These calculated values have been blurred a little, so none is exact

A nearest-neighbor pair of a vacancy on the C site and a missing C atom in 3C-SiC was studied in approximate HSE06, where its complex binding energy for total charge +1 equals 1.9 eV.